Machine-learning estimates, not calculations

Within surrogate r2SCAN+rVV10, Pm-3m ThRh3(111) on Pmmn TaNi3(001) is found to have a W_sep of 4.12 J/m2.
KI(100) [Fm-3m] on top of ZnAl2S4(100) [Fd-3m] was studied in surrogate r2SCAN+rVV10, where its W_sep equals 0.28 J/m2.
Within surrogate r2SCAN+rVV10, TiAl(001) [P4/mmm] on top of TiB2(10-11) [P6/mmm] is found to have a W_sep of 4.97 J/m2.
Within surrogate r2SCAN+rVV10, BaSnO3(110) [Pm-3m] on top of Y2Ti2O7(110) [Fd-3m] is found to have a W_sep of 1.24 J/m2.
Within surrogate r2SCAN+rVV10, MoSi2(110) [I4/mmm] on top of RbTmS2(0001) [R-3m] (remark: this method failed a lab check: work of separation) is found to have a W_sep of 0.31 J/m2.
Within surrogate r2SCAN+rVV10, P-3m1 TiTe2(0001) on R-3m CuInO2(01-12) (remark: this method failed a lab check: work of separation) is found to have a W_sep of 0.54 J/m2.
Hf3Ge(100) [P4_2/n] on top of HfSiS(001) [P4/nmm] was studied in surrogate r2SCAN+rVV10, where its W_sep equals 1.81 J/m2.
Within surrogate r2SCAN+rVV10, SnF3(100) [Fm-3m] on top of NaCl(100) [Fm-3m] is found to have a W_sep of 0.31 J/m2.